ML estimates for possibly hypothetical materials.

At the ML-r2SCAN level, CaSc2H8 [No. 71] shows a theoretical density of 2.43 g/cm^3.